Approximate values from a learned model for real and hypothetical materials

Within ML-r2SCAN with HSE06 band edges, the v$_{\mathrm{Cu}}$ defect in Ac$_{2}$Cu$_{2}$O$_{5}$ [C2/m, monoclinic] (remark: further charges may be stable) is found to have a (0/1−) acceptor level above the valence band of 0.72 eV. The Li$_{\mathrm{Ti}}$ defect in K$_{4}$Li$_{6}$Ti$_{5}$O$_{15}$ [Pm, monoclinic] was studied in ML-r2SCAN with HSE06 band edges (remark: further charges may be stable), where its (0/1−) acceptor level above the valence band equals 1.47 eV. The Cr$_{\mathrm{Sn}}$ defect in SnSe [Pnma, orthorhombic] was studied in ML-r2SCAN+rVV10 with HSE06 band edges (remark: further charges may be stable), where its (0/1−) acceptor level above the valence band equals 0.74 eV. Te on Al's site in AgAl3As2Te2 [P-4m2] was studied in ML-r2SCAN+rVV10 with HSE06 band edges (remark: further charges may be stable), where its (0/1−) acceptor level above the valence band equals 0.58 eV. The Ti$_{\mathrm{Ga}}$ defect in GaSb [F-43m, cubic] was studied in ML-r2SCAN+rVV10 with HSE06 band edges (remark: further charges may be stable), where its (0/1−) acceptor level above the valence band equals 0.55 eV. Within ML-DD-RSH-CAM, the Al$_{\mathrm{Zr}}$ defect in ordered Hf$_{0.25}$Zr$_{0.75}$O$_{2}$ [I-42m, tetragonal] (remark: further charges may be stable) is found to have a (0/1−) acceptor level above the valence band of 1.71 eV. Within ML-r2SCAN with HSE06 band edges, the H$_{\mathrm{i}}$ defect in SrMoO$_{4}$ [I4$_{1}$/a, tetragonal] (remark: further charges may be stable) is found to have a (0/1−) acceptor level above the valence band of 4.78 eV. Within ML-r2SCAN with HSE06 band edges, the Ti$_{\mathrm{Si}}$ defect in Cu$_{2}$ZnSiS$_{4}$ [I-42m, tetragonal] (remark: further charges may be stable) is found to have a (0/1−) acceptor level above the valence band of 1.73 eV. Ge on N's site in SrGeN2 [I-42d] was studied in ML-DD-RSH-CAM (remark: further charges may be stable), where its (0/1−) acceptor level above the valence band equals 2.39 eV. The K$_{\mathrm{Ba}}$ defect in Ba$_{3}$W$_{2}$O$_{9}$ [R-3c, rhombohedral] was studied in ML-r2SCAN with HSE06 band edges (remark: further charges may be stable), where its (0/1−) acceptor level above the valence band equals 1.07 eV. The Mg$_{\mathrm{Sc}}$ defect in Sc$_{4}$C$_{3}$ [I-43d, cubic] was studied in ML-r2SCAN with HSE06 band edges (remark: further charges may be stable), where its (0/1−) acceptor level above the valence band equals 0.00 eV. Within ML-DFT-HSE06, the Ge$_{\mathrm{P}}$ defect in CuP$_{10}$ [P-1, triclinic] (remark: further charges may be stable) is found to have a (0/1−) acceptor level above the valence band of 0.44 eV. The In$_{\mathrm{Sn}}$ defect in MgSnN$_{2}$ [P-1, triclinic] was studied in ML-r2SCAN with HSE06 band edges (remark: further charges may be stable), where its (0/1−) acceptor level above the valence band equals 0.59 eV. The Be$_{\mathrm{F}}$ defect in Be$_{2}$NOF$_{5}$ [P3, trigonal] was studied in ML-DFT-HSE06 (remark: further charges may be stable), where its (0/1−) acceptor level above the valence band equals 4.60 eV. The Te$_{\mathrm{Ba}}$ defect in BaTe$_{2}$O$_{5}$ [P2$_{1}$/c, monoclinic] was studied in ML-DFT-HSE06 (remark: further charges may be stable), where its (0/1−) acceptor level above the valence band equals 3.27 eV. The Sn$_{\mathrm{Ge}}$ defect in SrGeF$_{4}$ [P4/nmm, tetragonal] was studied in ML-r2SCAN+rVV10 with HSE06 band edges (remark: further charges may be stable), where its (0/1−) acceptor level above the valence band equals 4.25 eV. Within ML-r2SCAN with HSE06 band edges, the P$_{\mathrm{S}}$ defect in ZnAlAsS [R3m, rhombohedral] (remark: further charges may be stable) is found to have a (0/1−) acceptor level above the valence band of 0.09 eV. Within ML-DFT-HSE06, the Al$_{\mathrm{Hf}}$ defect in polar orthorhombic HfO$_{2}$ [Pca2$_{1}$, orthorhombic] (remark: further charges may be stable) is found to have a (0/1−) acceptor level above the valence band of 0.91 eV. The N$_{\mathrm{Se}}$ defect in CuInGeSe$_{4}$ [I-4, tetragonal] was studied in ML-DD-RSH-CAM (remark: further charges may be stable), where its (0/1−) acceptor level above the valence band equals 1.42 eV. The Mn$_{\mathrm{In}}$ defect in In$_{2}$Te$_{3}$ [I4$_{1}$md, tetragonal] was studied in ML-r2SCAN+rVV10 with HSE06 band edges (remark: further charges may be stable), where its (0/1−) acceptor level above the valence band equals 0.46 eV. The Li$_{\mathrm{Ca}}$ defect in CaSnO$_{3}$ [Pnma, orthorhombic] was studied in ML-r2SCAN with HSE06 band edges (remark: further charges may be stable), where its (0/1−) acceptor level above the valence band equals 1.13 eV. Vanadium incorporated on the Ga sublattice in La$_{3}$In$_{6}$GaB$_{2}$S$_{18}$ [P-1, triclinic] was studied in ML-DFT-HSE06 (remark: further charges may be stable), where its (0/1−) acceptor level above the valence band equals 2.04 eV. Dy on Zn's site in ZnP2Se6 [C2/c] was studied in ML-r2SCAN with HSE06 band edges (remark: further charges may be stable; 4f levels left out), where its (0/1−) acceptor level above the valence band equals 1.20 eV. C on As's site in Zn2As2O7 [C2/c] was studied in ML-r2SCAN with HSE06 band edges (remark: further charges may be stable), where its (0/1−) acceptor level above the valence band equals 1.47 eV. Fe on Nb's site in Ba4Nb2O9 [P63/m] was studied in ML-DFT-HSE06 (remark: further charges may be stable), where its (0/1−) acceptor level above the valence band equals 1.62 eV. Nd on Ba's site in BaCaAu4S4 [Cm] was studied in ML-DFT-HSE06 (remark: further charges may be stable; 4f levels left out), where its (0/1−) acceptor level above the valence band equals 2.01 eV. Within ML-DFT-HSE06, the Sn$_{\mathrm{Bi}}$ defect in BiI$_{3}$ [P-31m, trigonal] (remark: further charges may be stable) is found to have a (0/1−) acceptor level above the valence band of 1.25 eV. The Mg$_{\mathrm{Y}}$ defect in YPO$_{4}$ [I4$_{1}$/amd, tetragonal] was studied in ML-r2SCAN with HSE06 band edges (remark: further charges may be stable), where its (0/1−) acceptor level above the valence band equals 1.32 eV. The Ga$_{\mathrm{Se}}$ defect in Rb$_{3}$LaAc$_{2}$Se$_{6}$ [C2/m, monoclinic] was studied in ML-DFT-HSE06 (remark: further charges may be stable), where its (0/1−) acceptor level above the valence band equals 2.09 eV. Within ML-DFT-HSE06, the S$_{\mathrm{As}}$ defect in FeAs$_{4}$ [C222$_{1}$, orthorhombic] (remark: further charges may be stable) is found to have a (0/1−) acceptor level above the valence band of 1.42 eV. Within ML-r2SCAN+rVV10 with HSE06 band edges, the v$_{\mathrm{As}}$ defect in Sr$_{3}$Ga$_{2}$As$_{4}$ [C2/c, monoclinic] (remark: further charges may be stable) is found to have a (0/1−) acceptor level above the valence band of 0.68 eV. Within ML-DFT-HSE06, the v$_{\mathrm{Zn}}$ defect in YZnAsO [R-3m, rhombohedral] (remark: further charges may be stable) is found to have a (0/1−) acceptor level above the valence band of 0.00 eV.